Machine-learning estimates, not calculations

| Compound | Theory | Remark | Result |
|---|---|---|---|
| Pt2B(0001) (P6_3/mmc)/RbH(100) (Fm-3m) interface | ML-predicted r²SCAN+rVV10 | this method failed a lab check: work of separation | ideal work of separation (W_sep) 1.32 J m-2 |
| Nb(110) on HfC(001) (rock salt structure) | ML-predicted r²SCAN+rVV10 | this method has passed no lab check, and failed one on pairs that react | separation work 3.3 J m-2 |
| HfRu(100) (Pm-3m)/KBiS2(11-20) (R-3m) interface | ML-predicted r²SCAN+rVV10 | this method failed a lab check: work of separation | ideal work of separation (W_sep) 2.45 J m-2 |
| GaAs(111)A (F-43m)/SrMg2Sb2(0001) (P-3m1) interface | ML-predicted r²SCAN+rVV10 | - | ideal work of separation (W_sep) 0.93 J m-2 |
| P6/mmm HfB2(11-20) on I41/amd BaCu2O2(100) | ML-predicted r²SCAN+rVV10 | this method failed a lab check: work of separation | ideal work of separation (W_sep) 2.58 J m-2 |
| Zr5Al3C(10-11) (P6_3/mcm)/SnSe(100) (Pnma) interface | ML-predicted r²SCAN+rVV10 | this method failed a lab check: work of separation | ideal work of separation (W_sep) 1.96 J m-2 |
| Ti(0001) on NaCl(110) (rock salt structure) | ML-predicted r²SCAN+rVV10 | this method failed a lab check: a work of adhesion's change between two substrates | separation work 0.87 J m-2 |
| P6322 Ni3N(0001) on R-3 CrGeTe3(0001) | ML-predicted r²SCAN+rVV10 | this method failed a lab check: work of separation | ideal work of separation (W_sep) 1.67 J m-2 |
| SrZrO3(001) (Pnma)/LaTaO4(100) (P2_1/c) interface | ML-predicted r²SCAN+rVV10 | - | ideal work of separation (W_sep) 1.27 J m-2 |
| Ta(110) (Im-3m)/CuS(0001) (P6_3/mmc) interface | ML-predicted r²SCAN+rVV10 | - | ideal work of separation (W_sep) 4.18 J m-2 |
| Cu2HgSiSe4(010) (Pmn2_1)/HfO2(10-1) (P2_1/c) interface | ML-predicted r²SCAN+rVV10 | - | ideal work of separation (W_sep) 0.64 J m-2 |
| interface between Sr(111) and BeO(11−20) (wurtzite type) | ML-predicted r²SCAN+rVV10 | this method failed a lab check: a work of adhesion's change between two substrates | separation work 0.45 J m-2 |
| Ag(100) (Fm-3m)/Tc(0001) (P6_3/mmc) interface | ML-predicted r²SCAN+rVV10 | - | ideal work of separation (W_sep) 2.99 J m-2 |
| AlTi4N3(0001) (P6_3/mmc)/Si3N4(10-10) (P6_3/m) interface | ML-predicted r²SCAN+rVV10 | this method failed a lab check: work of separation | ideal work of separation (W_sep) 4.11 J m-2 |
| interface between Al(111) and KMgF3(110) (cubic perovskite type) | ML-predicted r²SCAN+rVV10 | this method failed a lab check: a work of adhesion's change between two substrates | separation work 0.5 J m-2 |
| PtCoO2(01-12) (R-3m)/NiSb(10-11) (P6_3/mmc) interface | ML-predicted r²SCAN+rVV10 | - | ideal work of separation (W_sep) 1.86 J m-2 |